# Properties predicted by machine learning for known or invented materials (not first-principles results)

Formula	Symmetry	System	Functional	Remark	Result
interface between Tm and c-BN(110)	-	-	ML-r2SCAN with HSE06 band edges	this method failed a lab check; 4f levels left out	electron Schottky barrier 3.2 eV
tetragonal CuSrLiSiSe4	I-4, No. 82	(100) facet	ML-r²SCAN	-	IP 5.2 eV
EuScGe	I4/mmm	-	ML-r²SCAN	-	shear elastic modulus 38 GPa
bilayer LiClO2	-	-	ML-r2SCAN+rVV10	this method failed a lab check	separation energy per unit area 0.29 J/m²
amorphous Ti24.9La10.2O65	-	-	ML-r²SCAN	a learned potential made the glass	low-frequency dielectric constant 28
Al0.9Si0.1N1.03 on top of 4H-SiC	-	-	ML-r2SCAN with hybrid band edges	a learned potential made the glass; this method failed a lab check	conduction band offset (CBO, Al0.9Si0.1N1.03 minus 4H-SiC) 0.4 eV
orthorhombic SnNi3S	Pmc2_1, No. 26	-	ML-HSE	-	estimated Eg 0.0 eV
Si4H4I2	P-1	-	ML-HSE	-	estimated Eg 2.6 eV